Estimates, from a fitted model

Table. ML-estimated average volume per atom [Å³].
P-1 Tl2Ca3Se6O18 | 15.9
Fe5Na9Nb2O17 | 11.5
Cs5Rb2HoTc2F18 | 19.3
Cs3Fe2S4 | 31
SrYSe2ClO6 | 16.7
Te0.96Se0.04 | 34
SmO2 | 13.4
CsAlAgCl6 | 30
Cd3Zn2S4Se | 23
C22S2Br9 | 18.8
NaZn3P3O11 | 12.5
Mn3As3PbO12 | 13.3
EuV6H4N2O7 | 9.5
KEuS2O8 | 13.2
Na2Mo2P3H27C9 | 10.1
PdYb2Ti2O7F2 | 12.0
Sr2P2H10CBr2O11 | 11.8
NaGe2F8O8 | 14.3
Bi4PdSe7 | 27
Rb3SiP5O11 | 16.7
Ca4SF6 | 15.0